Learned estimates of DFT results for materials that may not exist

We ran ML-r²SCAN with HSE06 band edges on a zinc vacancy (V_Zn) in MgZn(CO₃)F₂ (P6₃/m, no. 176) (in the growth that favours it most) (remark: further charges may be stable) and found that its defect formation energy at mid-gap is 1.02 eV.
We ran ML-r²SCAN with HSE06 band edges on Er on Ag's site in Ag2BeHfS4 (I-4) (in the growth that favours it most) (remark: further charges may be stable) and found that its defect formation energy at mid-gap is 2.54 eV.
We ran ML-r²SCAN+rVV10 with HSE06 band edges on Sr on Ag's site in Sr3Ag2S4 (Fmm2) (in the growth that favours it most) (remark: further charges may be stable) and found that its defect formation energy at mid-gap is 1.58 eV.
When a beryllium dopant on a boron site (Be_B) in Ba₃(BO₃)As (P6₃/mmc, no. 194) (in the growth that favours it most) is calculated with ML-r²SCAN with HSE06 band edges (remark: further charges may be stable), the defect formation energy at mid-gap is 0.02 eV.
When a sulfur dopant on an oxygen site (S_O) in sillenite-type bismuth silicon oxide (in the growth that favours it most) is calculated with ML-r²SCAN with HSE06 band edges (remark: further charges may be stable), the defect formation energy at mid-gap is 1.79 eV.
When an oxygen vacancy (V_O) in calcium oxide (P2/c, no. 13) (in the growth that favours it most) is calculated with ML-r²SCAN with HSE06 band edges (remark: further charges may be stable), the defect formation energy at mid-gap is -0.31 eV.
When an iron dopant on a germanium site (Fe_Ge) in CuInGeSe₄ (I4̄, no. 82) (in the growth that favours it most) is calculated with ML-r²SCAN+rVV10 with HSE06 band edges (remark: further charges may be stable), the defect formation energy at mid-gap is 0.61 eV.
When a calcium vacancy (V_Ca) in Ca₃GeO (Imma, no. 74) (in the growth that favours it most) is calculated with ML-r²SCAN with HSE06 band edges (remark: further charges may be stable), the defect formation energy at mid-gap is 0.50 eV.
We ran ML-r²SCAN with HSE06 band edges on a rubidium vacancy (V_Rb) in Fr₂Rb₃Ba₃Sr₂As₅ (Pnma, no. 62) (in the growth that favours it most) (remark: further charges may be stable) and found that its defect formation energy at mid-gap is 0.38 eV.
We ran ML-r²SCAN+rVV10 with HSE06 band edges on a silicon dopant on a gallium site (Si_Ga) in Sc₃GaTe₆ (Cmc2₁, no. 36) (in the growth that favours it most) (remark: further charges may be stable) and found that its defect formation energy at mid-gap is 0.53 eV.
We ran ML-r²SCAN with HSE06 band edges on an antimony-on-oxygen antisite (Sb_O) in Ho₃SbO₃ (C2/m, no. 12) (in the growth that favours it most) (remark: further charges may be stable) and found that its defect formation energy at mid-gap is 2.29 eV.
When a phosphorus vacancy (V_P) in ordered Na₀.₅Li₀.₅MgP (F4̄3m, no. 216) (in the growth that favours it most) is calculated with ML-r²SCAN with HSE06 band edges (remark: further charges may be stable), the defect formation energy at mid-gap is 1.04 eV.